Estimates for ideal, clean interfaces

ML-estimated r²SCAN+rVV10 predicts that the Na (110)/SiO2 (111) (α-cristobalite structure) interface (remark: this method failed a lab check: a work of adhesion's change between two substrates) has a work of separation W_sep of 1.14 J/m2.